{"formula": "BiV2S4", "sg": "P-3m1", "case": "(0001) surface", "xc": "ML-optB88-vdW", "work function [eV]": 5.7}
{"formula": "tetragonal V₃Y₄Se", "sg": "P4/nmm, tetragonal", "case": "(001) facet", "xc": "ML-DFT (PBEsol)", "work function [eV]": 3.3}
{"formula": "orthorhombic Sn₂ZnAu₆", "sg": "Cmmm, orthorhombic", "case": "(131) facet", "xc": "ML-DFT (r2SCAN)", "work function [eV]": 4.6}
{"formula": "tetragonal RhTiSi₂", "sg": "I4/mmm, tetragonal", "case": "(111) facet", "xc": "ML-r2SCAN+rVV10", "work function [eV]": 4.5}
{"formula": "monoclinic Nb₂GaTe₄", "sg": "P2₁/c, monoclinic", "case": "(101̄) facet", "xc": "ML-r2SCAN+rVV10", "work function [eV]": 4.7}
{"formula": "ZrMg2", "sg": "Fddd", "case": "(111) surface", "xc": "ML-DFT (r2SCAN)", "work function [eV]": 3.7}
{"formula": "orthorhombic NbKSe₃", "sg": "Cmc2₁, orthorhombic", "case": "(010) facet", "xc": "ML-r2SCAN+rVV10", "work function [eV]": 4.3}
{"formula": "YW2", "sg": "Fd-3m", "case": "(100) surface", "xc": "ML-DFT (r2SCAN)", "work function [eV]": 3.5}
{"formula": "orthorhombic Ga₂InZr₁₂Se₂₄", "sg": "Ama2, orthorhombic", "case": "(110) facet", "xc": "ML-DFT (r2SCAN)", "work function [eV]": 4.5}
{"formula": "hexagonal V₂SrBaS₆", "sg": "P6₃/mmc, hexagonal", "case": "(101̄0) facet", "xc": "ML-DFT (r2SCAN)", "work function [eV]": 4.1}
{"formula": "Ag5Zn6Al", "sg": "C2/m", "case": "(111) surface", "xc": "ML-DFT (r2SCAN)", "work function [eV]": 4.3}
{"formula": "hexagonal PtYSb", "sg": "P6₃/mmc, hexagonal", "case": "(101̄2) facet", "xc": "ML-DFT (r2SCAN)", "work function [eV]": 3.7}